Approximate values: calculated results with some random noise added.

If you need the top of the highest hop in which the guest moves for diffusion of the Al_Zr-V_Zr complex in zirconium oxide (P21/c, monoclinic, 5- charge state) (remark: The guest and the vacancy have formal charges of one sign, so they may repel, and be kept together only by the definition), approximate hybrid DFT (HSE06) gives about 1.66 eV.
Entry for Cl migration by the vacancy mechanism in Al2O3 (R-3c, corundum, on O's site, paired with a vacancy of O, charge +1) (remark: At the highest saddle the closed shell isn't the lowest electronic state): approximate hybrid DFT (HSE06) top of the highest hop in which the guest moves = 4.3 eV.
If approximate DFT (r2SCAN) is used for diffusion of the Al_Ni-V_Ni complex in nickel monosilicide (Pnma, orthorhombic), the resulting top of the highest hop in which the guest moves is about 1.35 eV.
Estimated top of the highest hop in which the guest moves for diffusion of the C_O-V_O complex in stannic oxide (P42/mnm, rutile, neutral charge state, unpaired electrons: 2) (remark: At the lowest form or the saddle a carrier is only weakly bound, and spreads over much of the supercell) (approximate hybrid DFT (HSE06)): about 2.10 eV.
Result for diffusion of the F_O-V_O complex in stannic oxide (P42/mnm, rutile, 1+ charge state) (remark: The lowest form has the vacancy as far from the guest as the definition allows, so they may repel, and be kept together only by the definition; In r2SCAN, at the highest saddle, a mostly filled level lies 0.13 eV above the host's conduction edge, so with that method's gap the defect may not hold this charge there), approximate hybrid DFT (HSE06) level, top of the highest hop in which the guest moves: 1.55 eV.
Result for diffusion of the F_O-V_O complex in hafnium dioxide (P21/c, monoclinic, 3+ charge state) (remark: The guest and the vacancy have formal charges of one sign, so they may repel, and be kept together only by the definition), approximate DFT (r2SCAN) level, top of the highest hop in which the guest moves: 0.87 eV.
With the approximate hybrid DFT (HSE06) functional, the top of the highest hop in which the guest moves for diffusion of the Si_La-V_La complex in lanthanum(III) oxide (P-3m1, hexagonal, 2- charge state) (remark: The lowest form's or the saddle's largest moves, in the smaller cell and then in HSE06, add up to over 0.8 Å, so HSE06's value is less sure) works out to 2.4 eV.
System: diffusion of the S_O-V_O complex in strontium titanium oxide (I4/mcm, tetragonal, 2+ charge state); functional: approximate DFT (r2SCAN); top of the highest hop in which the guest moves: about 0.8 eV.
For reference, the approximate hybrid DFT (HSE06) top of the highest hop in which the guest moves for diffusion of the F_O-V_O complex in scandium(III) oxide (Ia-3, bixbyite, 1+ charge state) (remark: At the highest saddle the closed shell isn't the lowest electronic state) is about 2.52 eV.
Result for S migration by the vacancy mechanism in Y3Al5O12 (Ia-3d, garnet, on O's site, paired with a vacancy of O, charge +2), approximate hybrid DFT (HSE06) level, top of the highest hop in which the guest moves: 1.19 eV.
With the approximate DFT (r2SCAN) functional, the top of the highest hop in which the guest moves for Cu migration by the vacancy mechanism in Ag (Fm-3m, fcc, on Ag's site, paired with a vacancy of Ag) works out to 0.6 eV.
With the approximate DFT (r2SCAN) functional, the top of the highest hop in which the guest moves for Ta migration by the vacancy mechanism in Mo (Im-3m, bcc, on Mo's site, paired with a vacancy of Mo) works out to about 1.0 eV.
When diffusion of the F_O-V_O complex in hafnium orthosilicate (I41/amd, zircon-type, 1+ charge state) is treated with approximate DFT (r2SCAN), the top of the highest hop in which the guest moves is about 4.0 eV.
